Estimates for ideal, clean interfaces

Compound & Theory & Remark & Interfacial work of separation [J/m^2] \\
\hline
R-3m RbSmO2(10-14) grown on Pbcn CaNb2O6(010) & ML-r2SCAN+rVV10 & - & 0.97 \\
Fm-3m Rh(100) grown on Pnma LaRhO3(110) & ML-r2SCAN+rVV10 & this method failed a lab check: work of separation & 2.4 \\
P63/mmc ZrNi3(10-10) grown on Pm-3m SrTl(110) & ML-r2SCAN+rVV10 & - & 2.46 \\
Fm-3m NdSe(100) grown on I4/m Hf5Te4(110) & ML-r2SCAN+rVV10 & - & 0.91 \\